Surrogate-model predictions

| Compound | Symmetry | Case | Theory | Remark | Result |
|---|---|---|---|---|---|
| carborundum | P63mc | O interstitial migration, 4H, q=+2 | ML-estimated DFT (r2SCAN) | - | migration barrier 2.91 eV |
| indium gallium zinc oxide | P2/m | Fe_Ga–Li_Zn complex, an ordered alloy | ML-hybrid DFT (HSE06) | shallow levels aren't counted | trap level E_t − E_v (0/1+) 0.36 eV |
| HfZrO4 | Pc | La on Zr's site next to P on O's site, an ordered alloy | ML-estimated hybrid DFT (HSE06) | - | E_b for (La_Zr–P_O)^{••} formed from La_Zr′ + P_O^{•••} (positive means attraction) 0.92 eV |
| alpha-aluminum(III) oxide | - | Cu_i–O_i complex | estimated hybrid DFT (HSE06) | - | E_b for (Cu_i–O_i)^{••} formed from Cu_i^{••} + O_i^{×} (positive means attraction) 0.39 eV |
| m-hafnium(IV) oxide | - | defect pair of substitutional Sn on the Hf site and a vanadium interstitial | ML-hybrid DFT (HSE06) | shallow levels aren't counted | trap level E_t − E_v (0/1+) 3.88 eV |
| beta-trisilicon tetranitride | - | Re_Si–H_i complex | ML-hybrid DFT (HSE06) | shallow levels aren't counted | trap level E_t − E_v (1+/2+) 1.83 eV |
| diamond cubic elemental silicon | - | Pt_Si–N_i complex | ML-estimated hybrid DFT (HSE06) | - | E_b for (Pt_Si–N_i)^{•} formed from Pt_Si^{×} + N_i^{•} (positive means attraction) 1.31 eV |
| wurtzite GaN | P63mc | interstitial N next to interstitial Na | surrogate hybrid DFT (HSE06) | shallow levels aren't counted | trap level E_t − E_v (0/1+) 1.81 eV |